Within ML-r²SCAN+rVV10, a stack of two VTe2Cl2 monolayers (remark: this method failed a lab check) is found to have a work of adhesion (W_ad) of 0.25 J m⁻².
a stack of two LuPS4 monolayers was studied in ML-r²SCAN+rVV10 (remark: this method failed a lab check), where its work of adhesion (W_ad) equals 0.23 J m⁻².
Within ML-r²SCAN+rVV10, a stack of two Sr3Ge4O10(OH)2 monolayers (remark: this method failed a lab check) is found to have a work of adhesion (W_ad) of 0.37 J m⁻².
bilayer WSe2 was studied in ML-r²SCAN+rVV10 (remark: this method failed a lab check), where its work of adhesion (W_ad) equals 0.35 J m⁻².
Within ML-r²SCAN+rVV10, a stack of two TaGe2S2 monolayers (remark: this method failed a lab check) is found to have a work of adhesion (W_ad) of 0.37 J m⁻².
a stack of two CrMoP2S6 monolayers was studied in ML-r²SCAN+rVV10 (remark: this method failed a lab check), where its work of adhesion (W_ad) equals 0.28 J m⁻².
Within ML-r²SCAN+rVV10, a stack of two CrSbSe4 monolayers (remark: this method failed a lab check) is found to have a work of adhesion (W_ad) of 0.30 J m⁻².
a stack of two SiP monolayers was studied in ML-r²SCAN+rVV10 (remark: this method failed a lab check), where its work of adhesion (W_ad) equals 0.25 J m⁻².
bilayer La2GeI2 (space group 166) was studied in ML-r²SCAN+rVV10 (remark: this method failed a lab check), where its work of adhesion (W_ad) equals 0.20 J m⁻².
Within ML-r²SCAN+rVV10, bilayer HfSiTe4 (remark: this method failed a lab check) is found to have a work of adhesion (W_ad) of 0.34 J m⁻².
Within ML-r²SCAN+rVV10, a stack of two AcOCl monolayers (remark: this method failed a lab check) is found to have a work of adhesion (W_ad) of 0.39 J m⁻².
Within ML-r²SCAN+rVV10, a stack of two CuBaI monolayers (remark: this method failed a lab check) is found to have a work of adhesion (W_ad) of 0.25 J m⁻².
a stack of two CuI monolayers was studied in ML-r²SCAN+rVV10 (remark: this method failed a lab check), where its work of adhesion (W_ad) equals 0.26 J m⁻².
a stack of two CoI2 monolayers was studied in ML-r²SCAN+rVV10 (remark: this method failed a lab check), where its work of adhesion (W_ad) equals 0.22 J m⁻².
Within ML-r²SCAN+rVV10, bilayer CdInGaSe4 (remark: this method failed a lab check) is found to have a work of adhesion (W_ad) of 0.27 J m⁻².
Within ML-r²SCAN+rVV10, a stack of two PtGeS monolayers (remark: this method failed a lab check) is found to have a work of adhesion (W_ad) of 0.44 J m⁻².
Within ML-r²SCAN+rVV10, a stack of two Pt2PdS6 monolayers (remark: this method failed a lab check) is found to have a work of adhesion (W_ad) of 0.34 J m⁻².
Within ML-r²SCAN+rVV10, a stack of two TiOTe monolayers (remark: this method failed a lab check) is found to have a work of adhesion (W_ad) of 0.33 J m⁻².
Within ML-r²SCAN+rVV10, bilayer NbPt2Te3 (remark: this method failed a lab check) is found to have a work of adhesion (W_ad) of 0.40 J m⁻².
a stack of two LuS3 monolayers was studied in ML-r²SCAN+rVV10 (remark: this method failed a lab check), where its work of adhesion (W_ad) equals 0.35 J m⁻².
Within ML-r²SCAN+rVV10, a stack of two MoTe3 monolayers (remark: this method failed a lab check) is found to have a work of adhesion (W_ad) of 0.36 J m⁻².
Within ML-r²SCAN+rVV10, a stack of two ZrNI monolayers (remark: this method failed a lab check) is found to have a work of adhesion (W_ad) of 0.26 J m⁻².
Within ML-r²SCAN+rVV10, a stack of two CuTe2Br monolayers (remark: this method failed a lab check) is found to have a work of adhesion (W_ad) of 0.31 J m⁻².
a stack of two ScCl3 monolayers was studied in ML-r²SCAN+rVV10 (remark: this method failed a lab check), where its work of adhesion (W_ad) equals 0.16 J m⁻².
Within ML-r²SCAN+rVV10, a stack of two NaW2O2Br6 monolayers (remark: this method failed a lab check) is found to have a work of adhesion (W_ad) of 0.24 J m⁻².
Within ML-r²SCAN+rVV10, a stack of two RhZrTe4 monolayers (remark: this method failed a lab check) is found to have a work of adhesion (W_ad) of 0.40 J m⁻².
a stack of two Ge2SbZr2 monolayers was studied in ML-r²SCAN+rVV10 (remark: this method failed a lab check), where its work of adhesion (W_ad) equals 0.43 J m⁻².
a stack of two CuI(OH) monolayers was studied in ML-r²SCAN+rVV10 (remark: this method failed a lab check), where its work of adhesion (W_ad) equals 0.35 J m⁻².
a stack of two CuInP2Se6 monolayers was studied in ML-r²SCAN+rVV10 (remark: this method failed a lab check), where its work of adhesion (W_ad) equals 0.28 J m⁻².
Within ML-r²SCAN+rVV10, bilayer TiNbTe4 (remark: this method failed a lab check) is found to have a work of adhesion (W_ad) of 0.37 J m⁻².
a stack of two SbI3 monolayers was studied in ML-r²SCAN+rVV10 (remark: this method failed a lab check), where its work of adhesion (W_ad) equals 0.19 J m⁻².
a stack of two CuS monolayers was studied in ML-r²SCAN+rVV10 (remark: this method failed a lab check), where its work of adhesion (W_ad) equals 0.38 J m⁻².